# Machine-learning estimates for real and hypothetical materials

Sr<sub>2</sub>Sb<sub>2</sub>Se<sub>5</sub> in Ima2 by ML-r²SCAN+rVV10 -> estimated least direct gap 0.59 eV
CdFeCr<sub>4</sub>S<sub>8</sub> in F-43m by ML-r2SCAN meta-GGA -> mean field temperature 321 K
TiCuPd in P-6m2 by ML-r2SCAN meta-GGA -> mean interband ε2 from 800 to 2500 nm 32.9
Gd<sub>7</sub>VFeB<sub>7</sub>W<sub>5</sub> in Pmmn by ML-r2SCAN meta-GGA -> density 10.6 g/cm³
Sc4NiTe in Pnma by ML-r2SCAN meta-GGA -> volume 21.2 Å³/atom
Mo<sub>4</sub>ZnIn<sub>4</sub> in I4/mmm by ML-r2SCAN meta-GGA -> permittivity at 633 nm (ε1) 12.9
NdIn3S6 in P21/m by ML-r2SCAN meta-GGA -> mean phonon frequency 182 cm-1
Sc<sub>3</sub>Co<sub>2</sub>Ge<sub>3</sub> in Cmcm by ML-r2SCAN meta-GGA -> hydrostatic bulk modulus 112 GPa
CaYNiF7 in Pnma by ML-r²SCAN+U -> distance to the next valence band of its spin 0.001 eV
SrZn2Al9 in R-3m by ML-r2SCAN meta-GGA -> wavelength (dip in reflectance) 595 nm
RbAgO(001) in I4/mmm by ML-r²SCAN+rVV10 -> estimated gap at face 1.57 eV
Mn<sub>2</sub>Rh<sub>9</sub>Ir in P4/mmm by ML-r2SCAN meta-GGA -> lowest plasmon 9.6 eV